* Nd3NiGaSe7 in P63, hexagonal: ML-r2SCAN Debye temperature of the mean phonon frequency 257 K